Estimates for ideal, clean interfaces

With ML-r2SCAN+rVV10, we obtain for a face-centered cubic Rh (111)/hexagonal CdS (101̄0) junction (remark: this method failed a lab check: work of separation) a separation work of 1.74 J m-2.